Estimates from a network trained on simulations for possibly hypothetical materials:

A neutral Mn vacancy in MnFeIr3 [R-3m] (Mn-rich) was studied in ML-DFT (r2SCAN), where its formation energy equals 2.54 eV.

A neutral V_La center in LaMg2Ru [Pnma] (La-rich) was studied in ML-DFT (r2SCAN), where its formation energy equals 2.90 eV.